Predictions of a model fitted to DFT for possibly hypothetical materials (not first-principles results).

With ML-r2SCAN with HSE06 band edges, we obtain for MoNi4 on Ge(001) (remark: this method failed a lab check) an n-type Schottky barrier height of 0.6 eV.
With ML-r2SCAN with HSE06 band edges, we obtain for the ErH2/ZnO(000-1) interface (remark: this method failed a lab check; 4f levels left out) an n-type Schottky barrier height of 0.0 eV.
With ML-r2SCAN with HSE06 band edges, we obtain for the LaGa2/GaN(10-10) interface (remark: this method failed a lab check) an n-type Schottky barrier height of 1.0 eV.
With ML-r2SCAN with HSE06 band edges, we obtain for the FeGe/AlGaN2(000-1) interface (remark: this method failed a lab check) an n-type Schottky barrier height of 1.3 eV.